Predictions of a model fitted to DFT for real and hypothetical materials.

We ran ML-DFT (r2SCAN) on a (001)-oriented surface of ScCoIn in Pnma and found that its γ<sub>surf</sub> is 1.43 J m⁻².
We ran ML-r2SCAN+rVV10 on a neutral Se monovacancy in Sb<sub>2</sub>SiSe<sub>7</sub> in P1 (Se-rich) and found that its formation energy is 0.68 eV.
We ran ML-DFT (r2SCAN) on a (11-20)-oriented surface of ZnZr<sub>11</sub>N<sub>12</sub> in R32 and found that its γ<sub>surf</sub> is 1.95 J m⁻².
We ran ML-r2SCAN+rVV10 with HSE06 band edges on I4/mcm Ba3SiO5(112) on P-43m Cu3VSe4(110), fit 2 and found that its VBO (Ba<sub>3</sub>SiO<sub>5</sub> − Cu<sub>3</sub>VSe<sub>4</sub>) is -0.28 eV.
We ran ML-r2SCAN+D3 on a-Si<sub>26</sub>Sb<sub>25</sub>S<sub>49</sub> (at.%) (remark: a learned potential made the glass) and found that its formation energy per atom (ΔE<sub>f</sub>) is -0.39 eV atom⁻¹.
We ran ML-DFT (r2SCAN) on a neutral Sb monovacancy in Sc<sub>7</sub>Y<sub>22</sub>TaNa<sub>3</sub>Sb<sub>33</sub> in P1 (Sb-rich) and found that its formation energy is 2.00 eV.
When HfZr<sub>2</sub>InB in P4/mmm is calculated with ML-DFT (r2SCAN), the ω<sub>p</sub> is 3.14 eV.
When an InAsSb (6.25% Sb)/Al<sub>0.5</sub>Ga<sub>0.5</sub>As<sub>0.4375</sub>Sb<sub>0.5625</sub> heterostructure on InP(001) is calculated with ML-HSE06+SOC (remark: this method failed a lab check), the VBO (InAs<sub>0.9375</sub>Sb<sub>0.0625</sub> − Al<sub>0.5</sub>Ga<sub>0.5</sub>As<sub>0.4375</sub>Sb<sub>0.5625</sub>) is 0.00 eV.